These calculated values have been blurred a little, so none is exact.

The approximate DFT (r2SCAN) result for the lowest energy found relative to the nearest-neighbour configuration for defects 4.01 Å apart in charge state 0 of a nearest-neighbor Si$_{Ge}$–Si$_{Ge}$ pair in germanium (Ge) is 0.12 eV.
Within the approximate DFT (r2SCAN) approximation, the lowest energy found relative to the nearest-neighbour configuration for defects 3.85 Å apart in charge state -1 for Y on Al's site next to Zn on Al's site in α-Al2O3 (R-3c) takes the value about 0.04 eV.
For the lowest energy found relative to the nearest-neighbour configuration for defects 4.17 Å apart in charge state -1 of N on O's site next to Ti on Hf's site in HfZrO4 (Pc, an ordered alloy), approximate DFT (r2SCAN) yields about 0.10 eV.
As for a nearest-neighbor P$_{S}$–Re$_{Mo}$ pair in 2H-molybdenum(IV) sulfide, the lowest energy found relative to the nearest-neighbour configuration for defects 4.61 Å apart in charge state 0 with approximate DFT (r2SCAN) comes out at about 0.71 eV.
The lowest energy found relative to the nearest-neighbour configuration for defects 3.74 Å apart in charge state -2 that approximate DFT (r2SCAN) assigns to a nearest-neighbor C$_{N}$–Zn$_{Ga}$ pair in gallium(III) nitride (GaN) is -0.51 eV.
For a nearest-neighbor Si$_{Ge}$–Sn$_{Ge}$ pair in germanium (Ge), the lowest energy found relative to the nearest-neighbour configuration for defects 4.01 Å apart in charge state 0 at the approximate DFT (r2SCAN) level of theory is -0.21 eV.
Note on a nearest-neighbor C$_{O}$–Ca$_{Zr}$ pair in monoclinic zirconium oxide: lowest energy found relative to the nearest-neighbour configuration for defects 4.94 Å apart in charge state -4 with approximate DFT (r2SCAN) is -1.03 eV.
The table lists the approximate DFT (r2SCAN) lowest energy found relative to the nearest-neighbour configuration for defects 3.57 Å apart in charge state 0 for a nearest-neighbor F$_{O}$–N$_{O}$ pair in rhombohedral perovskite lanthanum aluminum oxide as about 0.3 eV.
The value we adopt for the approximate DFT (r2SCAN) lowest energy found relative to the nearest-neighbour configuration for defects 4.37 Å apart in charge state 0 of a nearest-neighbor F$_{O}$–Y$_{Zr}$ pair in zircon (ZrSiO$_4$) is about 0.2 eV.
In this work, the lowest energy found relative to the nearest-neighbour configuration for defects 3.64 Å apart in charge state +2 for a nearest-neighbor F$_{O}$–Ti$_{Ga}$ pair in monoclinic gallia at the approximate DFT (r2SCAN) level is -0.2 eV.
We consider Nb on Ti's site next to a vacancy of O in anatase TiO2 (I41/amd), for which the approximate DFT (r2SCAN) lowest energy found relative to the nearest-neighbour configuration for defects 4.27 Å apart in charge state +3 is -0.45 eV.
For a nearest-neighbor F$_{O}$–Ti$_{Mg}$ pair in magnesia (MgO), the approximate DFT (r2SCAN) lowest energy found relative to the nearest-neighbour configuration for defects 4.7 Å apart in charge state +3 is about -0.77 eV.
Approximate DFT (r2SCAN) predicts the lowest energy found relative to the nearest-neighbour configuration for defects 4.7 Å apart in charge state -2 for a nearest-neighbor Si$_{As}$–Zn$_{Ga}$ pair in gallium(III) arsenide (GaAs) to be about -0.04 eV.
We report the approximate DFT (r2SCAN) lowest energy found relative to the nearest-neighbour configuration for defects 3.43 Å apart in charge state +2 for a nearest-neighbor Cl$_{O}$–Hf$_{Al}$ pair in corundum (aluminium oxide) as -0.19 eV.
What does approximate DFT (r2SCAN) give for the lowest energy found relative to the nearest-neighbour configuration for defects 4.72 Å apart in charge state 0 of a nearest-neighbor C$_{O}$–V$_{O}$ pair in monoclinic hafnium dioxide (#14)? about 1.02 eV.
